{"formula": "vanadium diphosphide(111)", "sg": "No. 12", "xc": "ML-GGA-PBEsol", "E_vac − E_F [eV]": 4.86}